Estimated by a model fitted to DFT

germanium, extra Co atom between lattice sites next to Sn occupying one Ge site by ML-predicted HSE06 → complex binding energy, Sn_Ge(0) + Co_i(+1) → Sn_Ge–Co_i(+1) -0.02 eV
quartz-type GeO2, nearest-neighbor pair of an extra, interstitial carbon atom and yttrium substituting for germanium by estimated HSE06 (remark: shallow levels aren't counted) → +2/+1 charge-state transition energy above the VBM 0.65 eV